Estimated by a model fitted to DFT

[estimated r²SCAN+rVV10] ScNi2(100) (Fd-3m) on top of CdTe(110) (F-43m) (remark: this method failed a lab check: work of separation): work of separation = 1.78 J/m²
[estimated r²SCAN+rVV10] Pt(001) on IrO2(101) (rutile structure) (remark: this method has passed no lab check, and failed one on pairs that react): work of separation = 2.58 J/m²
[estimated r²SCAN+rVV10] Im-3m Ir3Ge7(110) on P63mc CdSe(11-20) (remark: this method failed a lab check: work of separation): work of separation = 0.94 J/m²
[estimated r²SCAN+rVV10] TiSi2(001) (Fddd) on top of CdO(100) (Fm-3m) (remark: this method failed a lab check: work of separation): work of separation = 1.78 J/m²
[estimated r²SCAN+rVV10] CrSb(0001) (P6_3/mmc) on top of ZrSiSe(001) (P4/nmm): work of separation = 0.85 J/m²
[estimated r²SCAN+rVV10] ZnGa2S4(100) (I-4) on top of CaGeN2(110) (I-42d): work of separation = 0.51 J/m²
[estimated r²SCAN+rVV10] AcH2(111) (Fm-3m) on top of BaWO4(112) (I4_1/a) (remark: this method failed a lab check: work of separation): work of separation = 0.86 J/m²
[estimated r²SCAN+rVV10] PdCu3(111) (Pm-3m) on top of YPt2(111) (Fd-3m): work of separation = 3.4 J/m²
[estimated r²SCAN+rVV10] CoAl(110) on SrMoO4(112) (scheelite structure) (remark: this method failed a lab check: a work of adhesion's change between two substrates): work of separation = 0.87 J/m²
[estimated r²SCAN+rVV10] Ti3Se4(10-10) (P6_3/m) on top of ThTe(111) (Pm-3m): work of separation = 1.99 J/m²
[estimated r²SCAN+rVV10] CuPd(110) on TiB(210) (FeB structure) (remark: this method has passed no lab check, and failed one on pairs that react): work of separation = 4.05 J/m²
[estimated r²SCAN+rVV10] Nb3B4(001) (Immm) on top of ZnFe2O4(110) (Fd-3m) (remark: this method failed a lab check: work of separation): work of separation = 2.54 J/m²
[estimated r²SCAN+rVV10] Na(110) (Im-3m) on top of RbLuO2(0001) (R-3m) (remark: this method failed a lab check: work of separation): work of separation = 0.14 J/m²
[estimated r²SCAN+rVV10] I4/mmm Pt2Si(100) on P63/mmc Ti2InN(0001): work of separation = 4.65 J/m²
[estimated r²SCAN+rVV10] Ni(111) (Fm-3m) on top of CdCl2(0001) (R-3m) (remark: this method failed a lab check: work of separation): work of separation = 0.38 J/m²
[estimated r²SCAN+rVV10] In6S7(101) (P2_1/m) on top of InSe(0001) (P-6m2): work of separation = 0.24 J/m²